Compound, Space group, Theory, Result
BaGdCuO2(InO3), P4bm, ML-r2SCAN, effective mass (holes) 0.47 m_0
SmAl4C3N, Cm, ML-HSE06, high-frequency dielectric constant 7.87